Surrogate-model predictions

When D022 NbGa₃ (001)/cubic ZrRh₃ (110) is calculated with ML-r2SCAN+rVV10, the work of separation per unit area is 4.27 J m⁻².
We ran ML-r2SCAN+rVV10 on Pnma HfSi(001) on P-3m1 Co2AlSi2(0001) and found that its work of separation per unit area is 3.6 J m⁻².
We ran ML-r2SCAN+rVV10 on tetragonal TiAl (110)/orthorhombic BiInO₃ (110) (remark: this method failed a lab check: work of separation) and found that its work of separation per unit area is 1.85 J m⁻².
We ran ML-r2SCAN+rVV10 on tetragonal Ba₂CaWO₆ (001)/cubic CdS (100) and found that its work of separation per unit area is 1.18 J m⁻².
We ran ML-r2SCAN+rVV10 on P42/mnm IrO2(100) on F-43m BP(110) (remark: this method failed a lab check: work of separation) and found that its work of separation per unit area is 5.66 J m⁻².
When hexagonal NiAs (101̄0)/orthorhombic V₂MoO₈ (010) is calculated with ML-r2SCAN+rVV10 (remark: this method failed a lab check: work of separation), the work of separation per unit area is 0.82 J m⁻².
We ran ML-r2SCAN+rVV10 on hexagonal Zr (101̄0)/tetragonal CaMoO₄ (101) (remark: this method failed a lab check: work of separation) and found that its work of separation per unit area is 1.95 J m⁻².
When P-3m1 TiSe2(0001) on Fm-3m YP(100) is calculated with ML-r2SCAN+rVV10, the work of separation per unit area is 0.66 J m⁻².
When orthorhombic YGe₃ (001)/cubic Na₂S (111) is calculated with ML-r2SCAN+rVV10 (remark: this method failed a lab check: work of separation), the work of separation per unit area is 0.55 J m⁻².
We ran ML-r2SCAN+rVV10 on the Sr (111)–MoB₂ (101̄4) interface (remark: this method has passed no lab check, and failed one on pairs that react) and found that its interface separation energy is 2.22 J m⁻².
We ran ML-r2SCAN+rVV10 on the Ba (110)–VSi₂ (0001) interface (remark: this method has passed no lab check, and failed one on pairs that react) and found that its interface separation energy is 1.82 J m⁻².
We ran ML-r2SCAN+rVV10 on I41/amd YSi2(103) on Fm-3m Co2MnSi(211) and found that its work of separation per unit area is 3.22 J m⁻².
When cubic InAs (110)/hexagonal NaO (101̄0) is calculated with ML-r2SCAN+rVV10, the work of separation per unit area is 1.15 J m⁻².
We ran ML-r2SCAN+rVV10 on the K (110)–Ti-ended CaTiO₃ (010) interface (remark: this method failed a lab check: a work of adhesion's change between two substrates) and found that its interface separation energy is 0.99 J m⁻².
When monoclinic Mg₃P₂O₈ (011)/cubic ZrO₂ (110) is calculated with ML-r2SCAN+rVV10, the work of separation per unit area is 1.07 J m⁻².
When Al(111) on O-ended PdCoO2(0001) (delafossite structure) is calculated with ML-r2SCAN+rVV10 (remark: this method has passed no lab check, and failed one on pairs that react), the interface separation energy is 4.59 J m⁻².
When Fm-3m K2S(110) on F-43m AlSb(110) is calculated with ML-r2SCAN+rVV10, the work of separation per unit area is 0.56 J m⁻².
When P63/mmc Mg(10-11) on R-3m Ba3Nb2O8(01-12) is calculated with ML-r2SCAN+rVV10 (remark: this method failed a lab check: work of separation), the work of separation per unit area is 0.78 J m⁻².
We ran ML-r2SCAN+rVV10 on AuCu3-type TmIn₃ (111)/TiSi₂ (010) [Fddd] and found that its work of separation per unit area is 1.95 J m⁻².
We ran ML-r2SCAN+rVV10 on C15 ZrW₂ (100)/rhombohedral NaInS₂ (101̄4) (remark: this method failed a lab check: work of separation) and found that its work of separation per unit area is 2.57 J m⁻².
We ran ML-r2SCAN+rVV10 on tetragonal FePt (100)/rhombohedral Th₃N₄ (0001) (remark: this method failed a lab check: work of separation) and found that its work of separation per unit area is 2.52 J m⁻².
When I-42d CuInTe2(110) on Aea2 Si2CN4(100) is calculated with ML-r2SCAN+rVV10, the work of separation per unit area is 0.51 J m⁻².
We ran ML-r2SCAN+rVV10 on P63/mmc Sr(0001) on R-3m PdCoO2(01-15) and found that its work of separation per unit area is 2.97 J m⁻².
When antiperovskite Ti₃AlN (100)/B2 PrMg (110) is calculated with ML-r2SCAN+rVV10, the work of separation per unit area is 2.04 J m⁻².